Calculated results with some random noise added

1. monoclinic HfO2 (P21/c), zirconium substituting for hafnium next to a copper interstitial: approximate HSE06 binding energy of the pair in charge state +3 0 eV